# Values estimated by a neural network for possibly hypothetical materials

[ML-r2SCAN+rVV10] Ti5Si4 (001) on a NbSb2 (001) substrate (remark: this method failed a lab check): ideal work of separation = 3.25 J/m²
[ML-r2SCAN+rVV10] In (101) on a NiSi3P4 (102) substrate (remark: this method failed a lab check): ideal work of separation = 1.15 J/m²
[ML-r2SCAN+rVV10] Pt2Si (112) on a hexagonal BN (0001) substrate (remark: this method failed a lab check): ideal work of separation = 0.42 J/m²
[ML-r2SCAN+rVV10] K (100) on a ScGe (111) substrate (remark: this method failed a lab check): ideal work of separation = 0.67 J/m²
[ML-r2SCAN+rVV10] SrCN2 (01-12) on a Sr4As2O (001) substrate, fit 3 (remark: this method failed a lab check): ideal work of separation = 0.66 J/m²
[ML-r2SCAN+rVV10] t-ZrO2 (101) on a RuB2 (100) substrate (remark: this method failed a lab check): ideal work of separation = 1.92 J/m²
[ML-r2SCAN+rVV10] Fm-3m YH2(111) on I41md NbP(101) (remark: this method failed a lab check): ideal work of separation = 2.39 J/m²
[ML-r2SCAN+rVV10] PtSi (011) on a Nb4O5 (100) substrate (remark: this method failed a lab check): ideal work of separation = 3.08 J/m²
[ML-r2SCAN+rVV10] Pb2ZrTiO6 (110) [perovskite (100)] on a Zn2SnO4 (001) [spinel (100)] substrate (remark: this method failed a lab check): ideal work of separation = 2.19 J/m²
[ML-r2SCAN+rVV10] ZrTe3 (001) on an InSb (110) substrate (remark: this method failed a lab check): ideal work of separation = 0.27 J/m²
[ML-r2SCAN+rVV10] CoF2 (100) on an AlP (110) substrate (remark: this method failed a lab check): ideal work of separation = 1.40 J/m²
[ML-r2SCAN+rVV10] Pt (111) on a BiSe2 (10-1) substrate (remark: this method failed a lab check): ideal work of separation = 1.95 J/m²
[ML-r2SCAN+rVV10] Cu6Sn5 (110) on a SiSe2 (110) substrate (remark: this method failed a lab check): ideal work of separation = 0.34 J/m²
[ML-r2SCAN+rVV10] MgCl2 (0001) on an AlF3 (11-20) substrate (remark: this method failed a lab check): ideal work of separation = 0.12 J/m²
[ML-r2SCAN+rVV10] LuPd (110) on a cubic GeTe (100) substrate (remark: this method failed a lab check): ideal work of separation = 1.69 J/m²
[ML-r2SCAN+rVV10] PtO2 (100) on a BaAgP (11-20) substrate (remark: this method failed a lab check): ideal work of separation = 2.51 J/m²